Estimated by a model fitted to DFT

1. alpha-quartz SiO2 in P3221, complex of a Sn atom occupying a Si site and a N_i interstitial: ML-predicted HSE06 (remark: shallow levels aren't counted) ε(+1/0) − E_V 2.58 eV